Estimates, from a fitted model

# ML-estimated volume per atom of CsPuP2Se7: 28.8 Å^3